tetragonal Ta₃Mo in #123 was studied in ML-PBEsol + spin-orbit coupling, where its room-temperature resistivity equals 12 micro-ohm cm.
Within ML-r2SCAN, Pd2WTe6 in P-31m is found to have a room-temperature resistivity of 78 micro-ohm cm.
tetragonal YNiIrGe₂ in #119 was studied in ML-r2SCAN, where its room-temperature resistivity equals 26 micro-ohm cm.
Hf5BW2N5 in Pmc21 was studied in ML-r2SCAN, where its room-temperature resistivity equals 30 micro-ohm cm.
Within ML-PBEsol, AuBe in Pm-3m is found to have a room-temperature resistivity of 9 micro-ohm cm.
Within ML-r2SCAN, tetragonal LiAg₂Se₂ in #139 is found to have a room-temperature resistivity of 45 micro-ohm cm.
Na2Li2Mg15 in R-3m was studied in ML-r2SCAN, where its room-temperature resistivity equals 14 micro-ohm cm.
Within ML-PBEsol, SrRh2Te2 in P21/c is found to have a room-temperature resistivity of 96 micro-ohm cm.
Within ML-r2SCAN, hexagonal Cs₃Sc₂Pa₃Ag₄S₁₂ in #187 is found to have a room-temperature resistivity of 138 micro-ohm cm.
tetragonal NdAg₂Si₂ in #139 was studied in ML-r2SCAN, where its room-temperature resistivity equals 12 micro-ohm cm.
trigonal La₄Mg₇Ti₃Ni₉Sn₈ in #164 was studied in ML-PBEsol, where its room-temperature resistivity equals 82 micro-ohm cm.
Within ML-r2SCAN, tetragonal LaMg₁₂ in #139 is found to have a room-temperature resistivity of 14 micro-ohm cm.
Within ML-r2SCAN, hexagonal Mo₃AuAl₃Ge₂ in #189 is found to have a room-temperature resistivity of 87 micro-ohm cm.
triclinic Ir₂OsTe₈ in #2 was studied in ML-r2SCAN, where its room-temperature resistivity equals 69 micro-ohm cm.
Within ML-PBEsol, orthorhombic Fe₂RuGa in #71 is found to have a room-temperature resistivity of 27 micro-ohm cm.
trigonal YTa₄FeCo₁₂B₄ in #164 was studied in ML-r2SCAN, where its room-temperature resistivity equals 84 micro-ohm cm.
tetragonal Th₄Pt₄CdBi in #83 was studied in ML-r2SCAN, where its room-temperature resistivity equals 42 micro-ohm cm.
LiCdSn in P63mc was studied in ML-PBEsol + spin-orbit coupling, where its room-temperature resistivity equals 24 micro-ohm cm.
Within ML-r2SCAN, Ba2SrCu12Ag3 in I4mm is found to have a room-temperature resistivity of 17 micro-ohm cm.
Within ML-r2SCAN, orthorhombic Zr₂CuBiMoS in #25 is found to have a room-temperature resistivity of 66 micro-ohm cm.
Within ML-r2SCAN, orthorhombic Mg₄V₁₂GaNi₂As₇ in #47 is found to have a room-temperature resistivity of 90 micro-ohm cm.
Within ML-r2SCAN, trigonal Be₃N in #164 is found to have a room-temperature resistivity of 13 micro-ohm cm.
cubic Mn₅Co₂₄ in #217 was studied in ML-r2SCAN, where its room-temperature resistivity equals 16 micro-ohm cm.
Within ML-r2SCAN, orthorhombic NbSbSe in #71 is found to have a room-temperature resistivity of 82 micro-ohm cm.